Estimates for ideal, clean interfaces

formula, functional, remark, work of separation [J m-2]
Bi (0001)/C-terminated WC (0001) (tungsten carbide structure) stack, surrogate r2SCAN+rVV10, "this method has passed no lab check, and failed one on pairs that react", 1.54
Fe(110) on BeO(10−10) (wurtzite structure), surrogate r2SCAN+rVV10, this method failed a lab check: a work of adhesion's change between two substrates, 1.46